A fitted model's guesses:

ML-r2SCAN+rVV10 run on P₂Pd (space group Cmcm), absolute temperature 300 K finished: lattice thermal conductivity = 35 W/(m·K)